Machine-learning estimates, not calculations

[ML-estimated r²SCAN+rVV10] Sc2C(0001) [P-3m1] grown on CoGa(111) [Pm-3m]: interfacial work of separation = 3.44 J m⁻²
[ML-estimated r²SCAN+rVV10] TaN(10-11) [P-6m2] grown on NiTe2(0001) [P-3m1]: interfacial work of separation = 2.52 J m⁻²
[ML-estimated r²SCAN+rVV10] Sr3As4(010) [Fdd2] grown on AlP(100) [F-43m]: interfacial work of separation = 1.18 J m⁻²
[ML-estimated r²SCAN+rVV10] ScSe(100) [Fm-3m] grown on Ni3Se2(10-11) [R32]: interfacial work of separation = 1.3 J m⁻²
[ML-estimated r²SCAN+rVV10] TaNi2(001) [I4/mmm] grown on LaBO3(101) [Pnma] (remark: this method failed a lab check: work of separation): interfacial work of separation = 1.1 J m⁻²
[ML-estimated r²SCAN+rVV10] BaMoO4(001) [I41/a] grown on HgF2(100) [Fm-3m]: interfacial work of separation = 1.23 J m⁻²
[ML-estimated r²SCAN+rVV10] NbSe2(0001) [P63/mmc] grown on Rb2SnCl6(111) [Fm-3m] (remark: this method failed a lab check: work of separation): interfacial work of separation = 0.27 J m⁻²
[ML-estimated r²SCAN+rVV10] YCu5(10-10) [P6/mmm] grown on SnS2(0001) [P-3m1] (remark: this method failed a lab check: work of separation): interfacial work of separation = 2.58 J m⁻²
[ML-estimated r²SCAN+rVV10] P-3m1 Co2AlSi2(01-11) on Fm-3m Ba2MgWO6(100) (remark: this method failed a lab check: work of separation): interfacial work of separation = 1.63 J m⁻²
[ML-estimated r²SCAN+rVV10] V(110) on GeO2(101) (rutile structure) (remark: this method failed a lab check: a work of adhesion's change between two substrates): interfacial work of separation = 5.23 J m⁻²
[ML-estimated r²SCAN+rVV10] TaS2(0001) [P63/mmc] grown on MnPS3(001) [C2/m] (remark: this method failed a lab check: work of separation): interfacial work of separation = 0.32 J m⁻²
[ML-estimated r²SCAN+rVV10] LaCu2(0001) [P6/mmm] grown on Pd2B(101) [Pnnm]: interfacial work of separation = 2.93 J m⁻²
[ML-estimated r²SCAN+rVV10] YbIn(100) [Pm-3m] grown on NaCl(110) [Fm-3m] (remark: this method failed a lab check: work of separation): interfacial work of separation = 0.63 J m⁻²
[ML-estimated r²SCAN+rVV10] MgPd(110) [Pm-3m] grown on FeNi3(111) [Pm-3m]: interfacial work of separation = 3.36 J m⁻²
[ML-estimated r²SCAN+rVV10] Pt3Si(11-1) [C2/m] grown on SrMg2Sb2(0001) [P-3m1] (remark: this method failed a lab check: work of separation): interfacial work of separation = 1.86 J m⁻²
[ML-estimated r²SCAN+rVV10] HfTe5(010) [Cmcm] grown on NbN(10-11) [P-6m2]: interfacial work of separation = 1.69 J m⁻²
[ML-estimated r²SCAN+rVV10] Pa-3 PtAs2(110) on Fm-3m SnF3(110): interfacial work of separation = 0.63 J m⁻²
[ML-estimated r²SCAN+rVV10] P63/mmc Hf(10-10) on Pnma TiSi(210): interfacial work of separation = 3.9 J m⁻²
[ML-estimated r²SCAN+rVV10] 4H SiC(11-20) grown on Cs2PtCl6(100) [Fm-3m]: interfacial work of separation = 0.42 J m⁻²
[ML-estimated r²SCAN+rVV10] LaOF(001) [P4/nmm] grown on Ba3In2O6(001) [I4/mmm]: interfacial work of separation = 1.3 J m⁻²
[ML-estimated r²SCAN+rVV10] Pd(111) bonded to V-terminated A15-structured V3Si(001) (remark: this method has passed no lab check, and failed one on pairs that react): interfacial work of separation = 4.4 J m⁻²
[ML-estimated r²SCAN+rVV10] KH(110) [Fm-3m] grown on CuInSe2(110) [I-42d]: interfacial work of separation = 1.14 J m⁻²
[ML-estimated r²SCAN+rVV10] Fm-3m Al(111) on R-3 MgTiO3(0001) (remark: this method failed a lab check: work of separation): interfacial work of separation = 1.35 J m⁻²
[ML-estimated r²SCAN+rVV10] ZnGa2Te4(100) [I-4] grown on MgGeP2(001) [I-42d]: interfacial work of separation = 1.08 J m⁻²